At the ML-r²SCAN+rVV10 level, single-layer GaSe on an Ag (110) electrode shows an unrelaxed work of adhesion of 0.53 J m⁻².

At the ML-r²SCAN+rVV10 level, monolayer PdSe2 on Co(0001) shows an unrelaxed work of adhesion of 2.96 J m⁻².

According to ML-r²SCAN+rVV10, single-layer phosphorene on an IrO2 (110) electrode has an unrelaxed work of adhesion of 2.65 J m⁻².

According to ML-r²SCAN+rVV10, monolayer BiOBr on Rh(100) has an unrelaxed work of adhesion of 0.76 J m⁻².